Estimates, from a fitted model

# ML-estimated elastic stiffness c_11 [gigapascals]; ML-estimated Debye temperature [K]; ML-estimated volume per atom [Å³]; ML-estimated indentation hardness [GPa]
KCuI3 | 21 120 37 0.70
Ca0.94Mn0.06Ga4Sb2O12 | 260 510 11.2 10
Mn2.43Fe0.47Ca0.12Al1.98Si2.75Ge0.25O12 | 300 710 9.9 13
aluminum indium gallium antimonide Al9In12Ga2Sb23 | 78 240 31 3.2
Cs2PdBr1.09Cl2.91 | 22 130 38 0.72
GdSi2Pd10 (P4/nmm, No. 129) | 220 280 15.2 4.4
Ba7Br2F12 | 90 260 20 1.4
Sr5Ga3F19 | 110 350 13.6 2.7
Co3N2 | 300 440 9.4 8
ytterbium zinc oxide Yb1.8Zn0.2O3 | 240 390 13.5 10
zinc mercury telluride Zn0.25Hg0.75Te | 61 150 32 0.54
Tl0.01K0.99F | 64 320 19.4 0.27